Estimated by a model fitted to DFT

According to estimated r2SCAN, interstitial B carrying total charge -1 in GeO2 [P42/mnm] (rutile) has a kinetic barrier to long-range diffusion of 1.68 eV.
At the surrogate HSE06 level, a nearest-neighbor pair of titanium at a silicon site and nickel at a zirconium site in zircon-type ZrSiO4 shows a binding energy of the pair in charge state +2 of 0.38 eV.
At the ML-predicted HSE06 level, O substituting for Ti next to substitutional W on the Ti sublattice in anatase TiO2 [I41/amd] (remark: shallow levels aren't counted) shows a position of the +4/+3 level above the VBM of 1.18 eV.
At the ML-predicted HSE06 level, B replacing a C atom paired with Ge in place of one Si atom in 3C-SiC shows a binding energy associated with B_C(0) + Ge_Si(0) → B_C–Ge_Si(0) of 0.2 eV.